This document contains no calculations or measurements, only machine-learned estimates of what each named method would give. Some random noise has been added.

What does ML-estimated HSE06 give for the binding energy for neutral defects (energy released on pairing) of the (Be_Ge–Pt_Ge) defect complex in zinc-blende Si0.5Ge0.5 (F-43m, alloy with ordered site occupancy)? -0.1 eV.
Using ML-estimated r²SCAN+rVV10, we find that the interfacial work of separation (both surfaces relaxed, impurity retained by the one that binds it more strongly) for WSi2 (001) covered first with 1.2e15 atoms/cm² of F and then with Ag (111) (remark: this method has passed no lab check, and failed one on pairs that react) is 0.7 J/m^2.
ML-estimated HSE06 | an interstitial O atom bound to the Mg2V cluster in diamond-cubic Ge (Fd-3m) | trapping energy (energy released when the neutral cluster binds one more neutral interstitial) | 3.0 eV
Turning to a vacancy whose nearest neighbours include four Be in diamond-cubic Ge (Fd-3m) with a single Mn interstitial attached, the ML-estimated HSE06 trap binding energy (last interstitial only, all species neutral, positive if trapped) amounts to 2.1 eV.
Method: ML-estimated HSE06; property: Eb (energy released on pairing) for neutral defects; structure: the scandium–rhenium complex (Sc_Si–Re_Hf) in hafnon (hafnium(IV) silicate); value: about 1.8 eV.
The predicted binding energy (positive if they attract) (between neutral defects) for a vanadium interstitial defect adjacent to In on the Ge site in zinc blende Si0.5Ge0.5 (ordered mixed crystal), using ML-estimated HSE06, is about 1.62 eV.
Note on Cr on Ge's site next to interstitial W in zinc-blende SiGe (F-43m, an ordered alloy): association energy (> 0 is attractive) for neutral defects with ML-estimated HSE06 is 2.5 eV.
The value we adopt for the ML-estimated r²SCAN energy of segregation (dopant at the optimal interface site minus dopant in the semiconductor) of one Mn atom in an interstitial position where Zr meets Ge (111) (remark: an idealized interface) is -2.8 eV.
The ML-estimated r²SCAN data give the best-site segregation energy for the Zn_i defect located at the Si (111)/ScPt3 boundary (remark: an idealized interface) as -2.1 eV.
ML-estimated HSE06 puts the complex binding energy (energy released on pairing) for neutral defects for a pair made of Ta substituting for Ge and the Sc interstitial in zinc-blende Si0.5Ge0.5 (an ordered alloy) at about 1.9 eV.
Here the complex binding energy (neutral pair from neutral constituents, energy released on pairing) for Be(Cu)–Ti(i) in cuprite Cu2O is given by ML-estimated HSE06 as 1.5 eV.
[ML-estimated r²SCAN] The separation energy per unit area (after relaxation, impurity kept on the side that minimizes the energy) for an interface holding 1.1e15 Cl atoms per square centimetre between CuAu (101) and B-terminated NbB2 (0001) (remark: not checked against measurements) is 0.7 J/m^2.
The ML-estimated HSE06 value of the complex binding energy (neutral defects, > 0 is attractive) for the zirconium interstitial paired with iron on the gallium site in beta-Ga2O3 (C2/m, #12) is about 2.26 eV.
For reference, the ML-estimated r²SCAN dopant segregation energy for an interstitial W atom at the junction of Mo3Si and SiGe (110) (remark: an idealized interface) is -2.2 eV.
ML-estimated HSE06 puts the complex binding energy (neutral defects, positive = bound) for a complex of a substitutional Ta atom and Mo in an interstitial position (Ta_Ge–Moᵢ) in diamond-cubic germanium (#227) at about 1.90 eV.
What does ML-estimated HSE06 give for the E$_b$ for neutral defects (energy released on pairing) of a pair made of Sb substituting for Zn and Ti substituting for Zn in zinc-blende TeZn? 0.80 eV.
Evaluating the pair binding energy (positive if bound) for neutral pair from neutral constituents for As_{N}-Zn_{i} in h-BN with ML-estimated HSE06 gives 1.69 eV.
